formula  symmetry  case  method  remark  result
β-In0.5Ga1.5O3/β-Al1.5Ga0.5O3 interface grown on β-In0.25Ga1.75O3(001)  -  -  an ML model of a dielectric-dependent hybrid + SOC  this method failed a lab check  electron barrier from β-In0.5Ga1.5O3 into β-Al1.5Ga0.5O3 1.4 eV
Ca5NbN5  Cm  -  ML-PBEsol  -  bulk elastic modulus 84 GPa
melt-quenched amorphous 66.7SiO2–26B2O3–7.3P2O5 (mol%)  -  -  ML-r2SCAN with HSE06's shift  a learned potential made the glass; this method failed a lab check  predicted optical band gap (Tauc) 8.0 eV
GaZn2Zr2  P4/mbm  (1 1 1) slab  ML-r2SCAN  -  surface energy σ 1.8 J m-2
GeIr4Pd12Sb  P6mm  -  ML-HSE06  -  predicted VBM–CBM gap 0.0 eV
NaInTe2  I-42d  at 300 K  ML-r2SCAN+rVV10  -  lattice contribution to thermal conductivity in the isotopically pure limit 0.8 W m⁻¹ K⁻¹
O9Ta2Te2  P2_1/c  neutral v_{O} defect, O-rich  ML-r2SCAN  -  E_form 3.4 eV
C15H11MnN12  P-1  neutral v_{N} defect, N-rich  ML-r2SCAN  -  E_form 0.7 eV
AlLaO4  Cm  (0 1 0) slab, from the bulk band edges  ML-r2SCAN  -  ionization energy 5.3 eV
KCeF5  Immm  -  ML-r2SCAN  -  valence-band hole effective mass 5 m_e
Al2Zn2C2N5O6  P-1  (10-2) surface  ML-r2SCAN  -  ionization energy 6.4 eV
As2GeZn  I-42d  Ge_{i} defect, in the growth that favours it most  ML-r2SCAN with HSE06 band edges  further charges may be stable  formation energy ΔEf with the Fermi level at the center of the bandgap 3.5 eV